Surrogate-model predictions

According to ML-estimated r²SCAN+rVV10, the β-NaFeO2-structured LiGaO<sub>2</sub>(010)/CuZn(110) interface (remark: this method failed a lab check: a work of adhesion's change between two substrates) has an ideal work of separation of 1.2 J/m².